| crystal | space group | method | remark | predicted band gap [eV] |
|---|---|---|---|---|
| Ca$_{6}$La$_{5}$Zr$_{4}$Ge$_{5}$S$_{25}$ | Cm, monoclinic | ML-hybrid DFT (HSE06) | - | 0.15 |
| magnesium selenate | P2/c, monoclinic | ML-DD-RSH-CAM with spin-orbit coupling | - | 5.59 |
| intermetallic ScTi$_{3}$Rh$_{4}$ | P4/mmm, tetragonal | ML-hybrid DFT (HSE06) | - | 0.00 |
| RbLiBrCl | Cmcm, orthorhombic | ML-hybrid DFT (HSE06) | - | 5.94 |
| Fr$_{2}$KGdF$_{6}$ (francium potassium gadolinium fluoride) | P-1, triclinic | ML-hybrid DFT (HSE06) | - | 7.78 |
| Tl$_{8}$H$_{8}$DyNO$_{9}$ | P-1, triclinic | ML-hybrid DFT (HSE06) | 4f levels left out | 2.62 |
| Fe$_{5}$Hg$_{2}$O$_{7}$ (iron mercury oxide) | R-3m, rhombohedral | ML-DD-r2SCANH with spin-orbit coupling | - | 0.84 |
| Sm(SeO3)Cl | Pnma | ML-hybrid DFT (HSE06) | 4f levels left out | 6.08 |
| KAuSe$_{2}$ (potassium gold selenide) | R-3m, rhombohedral | an ML model of an optimally tuned hybrid with spin-orbit coupling | - | 1.62 |
| AgCu$_{2}$SbSe$_{4}$ | P1, triclinic | ML-HSE06+D3 | - | 0.47 |
| Ga$_{3}$W$_{2}$Te$_{7}$ (gallium tungsten telluride) | P-6, hexagonal | ML-HSE06+D3 | - | 1.21 |
| Ag$_{2}$AlBS$_{4}$ | I-4, tetragonal | an ML model of an optimally tuned hybrid with spin-orbit coupling | - | 3.68 |
| CaSc$_{8}$Hg$_{3}$O$_{16}$ (calcium scandium mercury oxide) | Fd-3m, cubic | ML-hybrid DFT (HSE06) | - | 3.26 |
| MnScO3 | Cm | ML-hybrid DFT (HSE06) | - | 2.59 |
| K3OsTa2O6(BO3)2 | Ima2 | ML-hybrid DFT (HSE06) | - | 2.20 |
| cadmium metastannate | R-3, rhombohedral | ML-evGW0 | - | 3.35 |
| GdY21Lu2O36 | I212121 | ML-hybrid DFT (HSE06) | - | 5.54 |
| TaSb$_{4}$S$_{6}$Br$_{5}$ | P-1, triclinic | ML-hybrid DFT (HSE06) | - | 2.15 |
| BaCa$_{2}$Pb$_{4}$S$_{7}$ (barium calcium lead sulfide) | C2/m, monoclinic | ML-hybrid DFT (HSE06) | - | 2.31 |
| Sb$_{3}$PSe$_{6}$ | Pmc2$_{1}$, orthorhombic | ML-DD-r2SCANH with spin-orbit coupling | - | 1.00 |
| WNiSe$_{2}$S$_{2}$ | Cmc2$_{1}$, orthorhombic | ML-HSE06+D3 | - | 0.87 |
| CsPrTe$_{2}$ (cesium praseodymium telluride) | C2/c, monoclinic | ML-hybrid DFT (HSE06) | 4f levels left out | 1.98 |
| NiTc$_{2}$O$_{8}$ (nickel technetium oxide) | P-3m1, trigonal | ML-G0W0 with spin-orbit coupling | - | 4.63 |
| Lu$_{8}$BiAsO$_{14}$ | P2$_{1}$/m, monoclinic | ML-hybrid DFT (HSE06) | - | 2.22 |
| Li$_{2}$Ga$_{5}$As$_{3}$Te$_{4}$ | Aem2, orthorhombic | ML-hybrid DFT (HSE06) | - | 1.16 |
| RuSiO$_{6}$ | P-1, triclinic | ML-hybrid DFT (HSE06) | - | 2.29 |
| C$_{7}$H$_{13}$TlO$_{2}$S$_{2}$ | P2$_{1}$, monoclinic | ML-hybrid DFT (HSE06) | - | 4.18 |
| Rb$_{3}$LuH$_{6}$ (rubidium lutetium hydride) | P-1, triclinic | ML-hybrid DFT (HSE06) | - | 4.14 |
| MoMnAgAl | P4/mmm | ML-hybrid DFT (HSE06) | - | 0.00 |
| C$_{30}$H$_{14}$CuF$_{8}$O$_{4}$ | P-1, triclinic | ML-hybrid DFT (HSE06) | - | 3.16 |
| Cs2Cu3NaH12 | C2/m | ML-hybrid DFT (HSE06) | - | 3.30 |
| CuAuB2Se4 | I-4 | ML-hybrid DFT (HSE06) | - | 2.12 |